Output of a DFT surrogate for known or invented materials:

Calculations on HfO₂-ZnO-GeO₂ glass (30 mol% ZnO and 23 mol% GeO₂, balance HfO₂) with ML-DFT (r2SCAN) (remark: a learned potential made the glass) yield a low-frequency dielectric constant of 14.9.
Calculations on HfO₂-Al₂O₃-TiO₂ glass (25.8 mol% Al₂O₃ and 17.6 mol% TiO₂, balance HfO₂) with ML-DFT (r2SCAN) (remark: a learned potential made the glass) yield a low-frequency dielectric constant of 15.9.
With ML-DFT (r2SCAN), we obtain for amorphous Sr60Si25Al15 oxynitride with 28% N (remark: a learned potential made the glass) a low-frequency dielectric constant of 12.6.
Calculations on B₂O₃/In₂O₃-doped SnO₂ glass (9.9 mol% B₂O₃ and 6.4 mol% In₂O₃) with ML-DFT (r2SCAN) (remark: a learned potential made the glass) yield a low-frequency dielectric constant of 13.6.
With ML-DFT (r2SCAN), we obtain for amorphous Si63Se23Mg14 oxide (remark: a learned potential made the glass) a low-frequency dielectric constant of 5.18.
With ML-DFT (r2SCAN), we obtain for SiO₂-Y₂O₃-Al₂O₃ glass (24 mol% Y₂O₃ and 5.8 mol% Al₂O₃, balance SiO₂) (remark: a learned potential made the glass) a low-frequency dielectric constant of 9.1.
With ML-DFT (r2SCAN), we obtain for Si₄₈Te₃₇Ga₁₅ glass (remark: a learned potential made the glass) a low-frequency dielectric constant of 15.1.
With ML-DFT (r2SCAN), we obtain for amorphous Sn82Al18 oxide (remark: a learned potential made the glass) a low-frequency dielectric constant of 13.8.